Estimates, from a fitted model

Columns: ML-estimated coefficient of linear thermal expansion [10⁻⁶/K]; ML-estimated Debye temperature [K]
RbTe2Ag | 29.4, 140
Rb2Mn2TeO6 | 15.7, 340
Na2PtAg | 28.5, 200
Pr0.9Ce0.1 | 10.4, 140
OTe | 18.3, 220
Zr2Co3Cu | 10.4, 350
VGa3 | 13.2, 440
Ni2Re | 8.5, 430
ZnS0.01Se0.99 | 7.8, 280
SeFeO3 | 13.1, 360
Er0.97Si3Bi3.03O12 | 6.4, 380
MgBi2O4 [Fd-3m] | 10.5, 280
Nb1.6Zn2.4 | 11.2, 390
La2C | 7.6, 220
YB3W3O15 | 6.9, 390
MgCr2O3.9N0.1 | 5.5, 630
ZnSnGeO4 | 8.0, 300
K2MnW2O6 | 10.9, 350
K2GeP2 | 24.9, 240
Ni0.19Co0.81Cr2O4 [Fd-3m] | 7.6, 560
Zn0.8Ba0.2F2 | 15.3, 350
K0.1Li0.9GaTe2 [I-42d] | 12.1, 180
InTe0.9801S0.0099 | 23.0, 170